Estimates, from a fitted model

ML-estimated melting temperature [K]:
Cd$_2$HgS$_3$: 1368
K2Cr3Sn2As5: 1188
CoH$_2$: 869
Cs2CdSiSe4: 1050
Cl$_3$Ga$_5$: 496
SeSF$_2$: 266
CoGe3: 983
ScCaGe: 1854
LuTl (#221): 1506
Li$_2$CdHfS$_4$: 1350
Na$_2$Hf$_3$Se$_{1.6}$S$_{0.4}$: 1674
In$_7$Ru$_5$: 1397
Cs$_2$CaBr$_4$: 972
BaNBr: 1001
SnOTe: 1079
Cl$_5$Ca (#12): 416